Estimates from a network trained on simulations for possibly hypothetical materials (not calculations).

When the Si₀.₉₃₇₅Ge₀.₀₆₂₅/Si₀.₅₆₂₅Ge₀.₄₃₇₅ heterojunction, strained to Si₀.₅Ge₀.₅ (001) is calculated with ML-HSE06 with spin–orbit coupling (remark: this method failed a lab check), the Ev(Si₀.₉₃₇₅Ge₀.₀₆₂₅) - Ev(Si₀.₅₆₂₅Ge₀.₄₃₇₅) is -0.2 eV. We ran ML-DD-r2SCANH with spin-orbit coupling on Ba3W2O9 (R-3c) and found that its predicted energy band gap is 6.1 eV.